Estimates, from a fitted model

For each compound: ML-estimated atomic volume Ω [Å³]; ML-estimated Debye temperature θ_D [K]
Y2B5F21: 13.41 324
BH4F3IN2: 12.89 211
LaH7Ge2SO8: 11.20 357
Ba2P7F: 23.8 256
K3CaV5S15 (potassium calcium vanadium sulfide): 23.3 232
Na3Li6Ce3Sb7 (sodium lithium cerium antimonide): 24.9 251
CsTiB3O7: 12.94 453
Si4Gd3Fe29B10: 11.20 490
K3B12Y12I: 20.8 331
Au3Se8 (gold selenide) (space group No. 2): 24.2 162
KCo(GeSe3)(SeH)2: 22.9 192
KBiSCl1.7Br0.3O4: 19.55 210
Hg-Rh compound Hg5Rh6: 16.41 227
RbNi4AsSe4: 20.1 197
KBiH2C2SeO9 (space group No. 14): 12.81 276
LaTeClO3: 18.09 259
NaZnO2 (sodium zinc oxide): 12.33 414
Ca2Co4Nd2O11 (calcium cobalt neodymium oxide) (space group No. 47): 10.94 466
Co0.78Fe2O4Zn0.22 (space group No. 227): 10.52 528
ErSi3 (erbium silicide): 17.14 412
Cs2Tl0.75Ga0.25MoF6: 20.0 196
Nd2Sm3Ga5O15 (neodymium samarium gallium oxide): 11.84 490
Ca2MnGaC6N6O2: 16.89 321
Sr3PbBi6Se13 (strontium lead bismuth selenide): 28.6 184
Bi13Cl3O17 (space group No. 173): 18.39 197
Sn2S2O7F2: 15.11 219
Mg3NiIr2O9 (magnesium nickel iridium oxide) (space group No. 194): 10.22 456
NaFe0.95Al0.05Se2O6: 13.83 328
Li0.95Ni0.05CaN (space group Pnma): 14.81 534
CsP6I11: 37.3 118
SmTl3Ni6Se7 (samarium thallium nickel selenide): 19.81 198
V-Cu compound V3Cu7: 12.46 369